Machine-learning estimates, not calculations

Calculations on cubic MgAg(100) covered by β-Mo$_2$N(001) with ML-r²SCAN+rVV10 yield an interfacial work of separation of 2.15 J m-2.